Estimated by a model fitted to DFT

At the ML-HSE06 level, diffusing Sb interstitials in the +3 charge state in MgO (rock-salt) shows a migration barrier of 2.19 eV.

At the ML-predicted HSE06 level, a complex of Mg on the Si site and Sn replacing a C atom in 4H-SiC (P63mc) shows a complex binding energy, Mg_Si(+1) + Sn_C(+2) → Mg_Si–Sn_C(+3) of 2.18 eV.

According to estimated HSE06, interstitial Co directly beside the P_N substitutional defect in wurtzite GaN (P63mc) has a stabilization energy of the pair in P_N(0) + Co_i(+2) → P_N–Co_i(+2) of 0.29 eV.

According to ML-estimated HSE06, the Hf_i defect directly beside Ti occupying one Hf site in o-HfO2 (Pca21) (remark: shallow levels aren't counted) has a position of the 0/-1 level above the VBM of 4.92 eV.